Surrogate-model predictions

| compound | space group | system | functional | remark | result |
|---|---|---|---|---|---|
| monoclinic hafnium oxide | - | F_i–Li_i complex | estimated HSE06 | - | complex binding energy for neutral pair from neutral constituents (positive means attraction) 4.83 eV |
| 4H-silicon carbide | - | Mo_Si–W_Si complex | ML-HSE06 | shallow levels aren't counted | acceptor level (0/−) above Ev 2.58 eV |
| hafnium silicate | I41/amd | vacancy-assisted diffusion of substitutional selenium on oxygen sites, zircon-type, charge state 0 | ML-predicted r2SCAN | - | migration barrier 4.27 eV |
| h-BN | P63/mmc | Mn on B's site next to interstitial Cr | estimated HSE06 | shallow levels aren't counted | acceptor level (0/−) above Ev 4.91 eV |